Estimates for ideal, clean interfaces

* ZrGe (001)/Ac (100) interface: estimated r2SCAN+rVV10 interface separation energy 2.1 J/m2